These calculated values have been blurred a little, so none is exact.

The approximate r²SCAN result for the monovacancy formation energy of vacancy-mediated ruthenium diffusion on the niobium sublattice in bcc Nb is 2.59 eV.
We consider Sc(101̄0)/1L MoSSe (Se side down) (remark: the sheet didn't stay whole), for which the approximate r2SCAN+rVV10 work of adhesion W_adh for rigid separation is about 4.45 J/m2.
In this work, the conduction-band edge of In₂Se₃-down above that of In₂Se₃-up for a vertical In2Se3-down/In2Se3-up heterostructure of monolayers (remark: unreliable, as it has next to no gap) at the approximate r2SCAN+rVV10 with HSE06 band edges level is 1.16 eV.
Density functional theory with approximate r²SCAN puts the Eb for (Al_Hf–Fᵢ)⁰ formed from Al_Hf⁰ + Fᵢ⁰ (positive means attraction) for the Al_Hf–Fᵢ pair in monoclinic HfO₂ (P2₁/c) (remark: Al_Hf–F_i(0) can rearrange into a lower defect; Al_Hf–F_i can rearrange into a lower defect; the host may rearrange around F_i(0); F_i can rearrange into a lower defect) at 1.77 eV.
Based on approximate HSE06 + SOC, the conduction-band edge of In₀.₅Al₀.₅P above that of GaAs₀.₉₃₇₅P₀.₀₆₂₅ for the GaAs₀.₉₃₇₅P₀.₀₆₂₅/In₀.₅Al₀.₅P heterojunction on GaAs(001) is estimated at 0.12 eV.
Q: What is the approximate r2SCAN+rVV10 with HSE06 band edges conduction-band edge of InSb above that of LaRhO₃ for F-43m InSb(110) on Pnma LaRhO3(001)? A: -1.6 eV.
Approximate r²SCAN puts the partitioning energy (bulk In₀.₅Ga₀.₅As minus bulk InP) for Ge in place of Ga or In at the interface of In0.5Ga0.5As on InP(001) (1.43×10¹⁴ per cm²) at about -0.2 eV.
In approximate HSE06, the (4+/3+) level relative to the valence band maximum associated with the Mo_In–Sn_In pair in bixbyite In₂O₃ (Ia3̄) is 1.48 eV.
If you need the separation work for cubic PbSe(100) with a monoclinic B₄C(010) overlayer, approximate r2SCAN+rVV10 gives 2.02 J/m2.
